{"formula": "Mg2SbN3", "sg": "Cmc21", "case": "C_N", "xc": "ML-r2SCAN with HSE06 band edges", "remark": "further charges may be stable", "(0/−) defect level above the top of the valence band [eV]": 1.6}
{"formula": "Zr2ThGeO8", "sg": "C2", "case": "Va_Th", "xc": "ML-r2SCAN with HSE06 band edges", "remark": "further charges may be stable", "(0/−) defect level above the top of the valence band [eV]": 1.5}
{"formula": "AlRb3O3", "sg": "C2/m", "case": "Va_Rb", "xc": "ML-r2SCAN with HSE06 band edges", "remark": "further charges may be stable", "(0/−) defect level above the top of the valence band [eV]": 1.3}
{"formula": "ordered AgIn0.5Ga0.5S2", "sg": "I-4", "case": "Cu_i", "xc": "ML-HSE06", "remark": "further charges may be stable", "(0/−) defect level above the top of the valence band [eV]": 2.0}
{"formula": "Rb3Sb", "sg": "Fm-3m", "case": "C_Sb", "xc": "ML-HSE06", "remark": "further charges may be stable", "(0/−) defect level above the top of the valence band [eV]": 1.5}
{"formula": "Li2ZnGeS4", "sg": "I-42m", "case": "Li vacancy", "xc": "ML-DD-RSH-CAM", "remark": "further charges may be stable", "(0/−) defect level above the top of the valence band [eV]": 1.1}
{"formula": "In2MgAg2S5", "sg": "C2221", "case": "Mg_In", "xc": "ML-r2SCAN with HSE06 band edges", "remark": "further charges may be stable", "(0/−) defect level above the top of the valence band [eV]": 0.2}
{"formula": "Ca2Cs3F7", "sg": "I4/mmm", "case": "Sc_Ca", "xc": "ML-r2SCAN with HSE06 band edges", "remark": "further charges may be stable", "(0/−) defect level above the top of the valence band [eV]": 8.4}
{"formula": "AgBSe3", "sg": "P21/c", "case": "N on Se's site", "xc": "ML-r2SCAN+rVV10 with HSE06 band edges", "remark": "further charges may be stable", "(0/−) defect level above the top of the valence band [eV]": 0.2}
{"formula": "Th2Se5", "sg": "Pbcn", "case": "N_Se", "xc": "ML-DD-RSH-CAM", "remark": "further charges may be stable", "(0/−) defect level above the top of the valence band [eV]": 0.0}
{"formula": "SrZnF4", "sg": "I41/a", "case": "Li on Sr's site", "xc": "ML-r2SCAN with HSE06 band edges", "remark": "further charges may be stable", "(0/−) defect level above the top of the valence band [eV]": 2.1}
{"formula": "CdCu2GeSe2S2", "sg": "Fmm2", "case": "Li_Cd", "xc": "ML-r2SCAN with HSE06 band edges", "remark": "further charges may be stable", "(0/−) defect level above the top of the valence band [eV]": 0.0}
{"formula": "AlZnSbTe", "sg": "R3m", "case": "Li_Zn", "xc": "ML-r2SCAN+rVV10 with HSE06 band edges", "remark": "further charges may be stable", "(0/−) defect level above the top of the valence band [eV]": 0.0}
{"formula": "Ge2O3S", "sg": "Cm", "case": "Va_S", "xc": "ML-HSE06", "remark": "further charges may be stable", "(0/−) defect level above the top of the valence band [eV]": 3.7}
{"formula": "CdSe", "sg": "P63mc", "case": "vanadium substituting for Cd", "xc": "ML-HSE06", "remark": "further charges may be stable", "(0/−) defect level above the top of the valence band [eV]": 2.3}
{"formula": "TaCsB2O6", "sg": "Pmn21", "case": "Ti_Ta", "xc": "ML-HSE06", "remark": "further charges may be stable", "(0/−) defect level above the top of the valence band [eV]": 1.3}
{"formula": "ZnC2O4", "sg": "P21/c", "case": "Cl on O's site", "xc": "ML-r2SCAN with HSE06 band edges", "remark": "further charges may be stable", "(0/−) defect level above the top of the valence band [eV]": 4.4}
{"formula": "In2MnCs2S5", "sg": "Pm", "case": "Va_S", "xc": "ML-DD-RSH-CAM", "remark": "further charges may be stable", "(0/−) defect level above the top of the valence band [eV]": 3.1}
{"formula": "AlCoMgO4", "sg": "P4122", "case": "Si_Al", "xc": "ML-DD-RSH-CAM", "remark": "further charges may be stable", "(0/−) defect level above the top of the valence band [eV]": 5.8}
{"formula": "OsPr2LiO6", "sg": "P21/c", "case": "Co_Li", "xc": "ML-r2SCAN with HSE06 band edges", "remark": "further charges may be stable; 4f levels left out", "(0/−) defect level above the top of the valence band [eV]": 2.6}
{"formula": "Ba3SbN", "sg": "P63/mmc", "case": "Ge_Sb", "xc": "ML-HSE06", "remark": "further charges may be stable", "(0/−) defect level above the top of the valence band [eV]": 0.6}
{"formula": "CaZnO2", "sg": "Cm", "case": "Li_Ca", "xc": "ML-r2SCAN with HSE06 band edges", "remark": "further charges may be stable", "(0/−) defect level above the top of the valence band [eV]": 0.9}
{"formula": "AlAgSeS", "sg": "Cc", "case": "Mg_Al", "xc": "ML-r2SCAN with HSE06 band edges", "remark": "further charges may be stable", "(0/−) defect level above the top of the valence band [eV]": 0.3}
{"formula": "ZnS", "sg": "R3m", "case": "In_Zn", "xc": "ML-HSE06", "remark": "further charges may be stable", "(0/−) defect level above the top of the valence band [eV]": 3.2}
{"formula": "CaGa4Ge4Se", "sg": "R3m", "case": "Se vacancy", "xc": "ML-r2SCAN with HSE06 band edges", "remark": "further charges may be stable", "(0/−) defect level above the top of the valence band [eV]": 0.7}
{"formula": "ScZnAgTe3", "sg": "R3m", "case": "Va_Zn", "xc": "ML-HSE06", "remark": "further charges may be stable", "(0/−) defect level above the top of the valence band [eV]": 0.0}
{"formula": "PtF4", "sg": "Fdd2", "case": "O_F", "xc": "ML-DD-RSH-CAM", "remark": "further charges may be stable", "(0/−) defect level above the top of the valence band [eV]": 4.4}
{"formula": "Os2Si3", "sg": "Pbcn", "case": "Ga on Si's site", "xc": "ML-HSE06", "remark": "further charges may be stable", "(0/−) defect level above the top of the valence band [eV]": 0.0}
{"formula": "ordered Mg0.5Hg0.5Te", "sg": "I-42d", "case": "Te_Hg", "xc": "ML-r2SCAN+rVV10 with HSE06 band edges", "remark": "further charges may be stable", "(0/−) defect level above the top of the valence band [eV]": 1.4}
{"formula": "SrCdZn3Se5", "sg": "P213", "case": "N on Se's site", "xc": "ML-r2SCAN with HSE06 band edges", "remark": "further charges may be stable", "(0/−) defect level above the top of the valence band [eV]": 0.2}
{"formula": "Be2SiC2", "sg": "P63cm", "case": "Sb_C", "xc": "ML-r2SCAN with HSE06 band edges", "remark": "further charges may be stable", "(0/−) defect level above the top of the valence band [eV]": 2.3}
{"formula": "TiPbO3", "sg": "I4/m", "case": "Cr_Ti", "xc": "ML-r2SCAN with HSE06 band edges", "remark": "further charges may be stable", "(0/−) defect level above the top of the valence band [eV]": 2.0}